Throughout this document, values are a machine-learned model's estimates of what the named functional would produce, not calculations or measurements. Some random noise has been added.

Within the ML-r2SCAN approximation, the interfacial segregation energy (energy at the preferred interface site, taking the semiconductor interior as zero) for an interface between CoSi and Si(110) containing an interstitial S atom (remark: an idealized interface) takes the value about -1.9 eV.
Our ML-HSE06 estimate of the total binding energy (energy released on assembling the neutral cluster from isolated neutral defects) for a cluster of one Se and one In substituted next to a vacancy in Si (Fd-3m) is about 4.52 eV.
The ML-r2SCAN+rVV10 prediction for the film-substrate work of separation (including relaxation, with the impurity remaining on the surface where it is more stable) of an interface holding Al at a dose of 5.4e14 cm^-2 between K(110) and Hf-ended aluminium diboride-type HfB2(0001) (remark: this method has passed no lab check, and failed one on pairs that react) is about 1.0 J/m².
Modelling the interface between Sn(100) and W-ended WC(0001) (tungsten carbide structure) containing F at a coverage of 0.70 ML (remark: not checked against measurements) with ML-r2SCAN, one finds that the relaxed interfacial work of separation is 1.1 J/m2.
For the work of separation of Cu(001) on valentinite-type Sb2O3(100) with 9.8e14 B atoms per square centimetre where the two meet (remark: this method failed a lab check: a work of adhesion's change between two substrates), ML-r2SCAN+rVV10 yields 0.8 J/m2.
The best-site segregation energy for the NiGa/Si(111) heterointerface hosting one As atom in place of a host Si atom (remark: an idealized interface), according to ML-r2SCAN, is -0.5 eV.
For the first-neighbour pair formed by the Ru-on-Ge substitution and an extra Mn atom between lattice sites in germanium, the ML-HSE06 defect binding energy (pair and separate parts all uncharged, positive means bound) is 1.5 eV.
If you need the association energy (energy released on pairing, with all species neutral) for the first-neighbour pair formed by Cr on the Ge sublattice and the Y_Ge substitutional defect in SiGe, ordered as zinc blende (the real alloy is random), ML-HSE06 gives 1.37 eV.
Estimated neutral-pair binding energy for the 1NN complex of Co at an interstitial site with Zn occupying one Si site in SiGe, ordered as zinc blende (the real alloy is random) (ML-HSE06): 1.8 eV.
